# Surrogate-model predictions for real and hypothetical materials

Formula, Symmetry, System, Functional, Remark, Result
Cu3BeI4Br4, C2/m, -, ML-r2SCAN+U+rVV10, -, average electron effective mass 5.6 m_0
Si0.3Se0.45S0.25 glass, -, -, ML-r2SCAN+rVV10, a learned potential made the glass, mass density 2.83 g/cm³
lanthanum yttrium hafnium oxide (La9Y3HfO20), P1, -, ML-r2SCANh, without LO-TO splitting, highest Γ-point phonon frequency 603 cm-1
gadolinium rhodium telluride (GdRhTe), F-43m, -, ML-r2SCAN+rVV10, -, shear modulus G 45.8 GPa
Si0.88Y0.12O1.94 glass, -, -, an ML model of a learned potential, -, mass density 2.49 g/cm³
chromium indium carbide (CrIn4C4), P21/m, -, ML-DFT-PBEsol, -, shear modulus G 39.7 GPa
"β-(AlxGa1−x)2O3 (x = 0.625)/β-Al0.75In0.5Ga0.75O3 heterostructure, (−201) orientation, at the in-plane lattice constant of β-In0.5Ga1.5O3", -, -, an ML model of a dielectric-dependent hybrid with spin–orbit coupling, this method failed a lab check, ΔEv (β-Al1.25Ga0.75O3 relative to β-Al0.75In0.5Ga0.75O3) -0.34 eV
calcium zinc manganese oxide (CaZn5MnO8), Immm, (100) facet, ML-DFT-r2SCAN, -, γ_surf 1.00 J m-2
V6MgPd, Pm-3, -, ML-DFT-r2SCAN, -, plasma frequency 2.18 eV
"InxAl1−xAs (x = 0.8125)/InxGa1−xSb (x = 0.125) heterostructure, (001) orientation, at the in-plane lattice constant of GaSb", -, -, ML-HSE06 with spin–orbit coupling, this method failed a lab check, ΔEc (In0.125Ga0.875Sb relative to In0.8125Al0.1875As) 0.58 eV
olivine-structured Mg2SiO4(100) with a Cr(110) overlayer, -, -, ML-r2SCAN+rVV10 with HSE06 band edges, -, barrier height ΦBn 2.74 eV
Ru4TiSr10S10O10, P-62m, -, ML-DFT-PBEsol, -, shear modulus G 44.7 GPa
Tb3WB7, Cmcm, "W and Tb on each other's sites, charge: 0", ML-DFT-r2SCAN, -, site-exchange energy for two neighboring atoms 4.35 eV
bcc calcium, -, aluminum dissolved at low concentration, ML-DFT-r2SCAN, -, heat of solution ΔH_sol from the pure element 0.03 eV
Mg-Sc-In-Rh compound Mg4Sc4In2Rh3, P-4, -, ML-DFT-r2SCAN, -, plasma frequency 2.81 eV
rock salt-structured NbN(001) with a W(110) overlayer, -, -, ML-r2SCAN+rVV10, this method failed a lab check, ideal work of separation 3.49 J m-2
titanium iron carbide (TiFe2C3), P-3m1, -, ML-DFT-r2SCAN, -, electron-phonon resistivity at 300 K 58 uOhm cm
cadmium selenide (CdSe2), Pa-3, -, ML-r2SCAN and r2SCAN+rVV10, -, static dielectric constant ε0 15.2
Pm-3m HfIr3(111) on Pnma NiSi(011), -, -, ML-r2SCAN+rVV10, this method failed a lab check, ideal work of separation 4.20 J m-2
Ga0.86Zr0.14O1.57 glass, -, -, ML-r2SCAN+rVV10, a learned potential made the glass, ΔEf -2.26 eV per atom
scandium aluminum bromide (ScAlBr6), C2, -, ML-r2SCAN+rVV10, -, hole effective mass 1.74 m_0
Nb3Sn(100)/cubic CdS(100) contact, -, -, ML-r2SCAN+rVV10 with HSE06 band edges, this method failed a lab check, barrier height ΦBn 0.41 eV
Zn/Si0.5Ge0.375Sn0.125 on InP(001), -, -, ML-HSE06 with spin–orbit coupling, this method failed a lab check, ΔEc (Si0.5Ge0.375Sn0.125 relative to Zn) -0.03 eV
Co(0001) on MoO2(−101) (tugarinovite structure), -, -, ML-r2SCAN+rVV10, this method failed a lab check, ideal work of separation 1.87 J m-2